YSi(010) covered by CuPd(110) by ML-r2SCAN+rVV10 (remark: this method failed a lab check) => interfacial work of separation 3.02 J m-2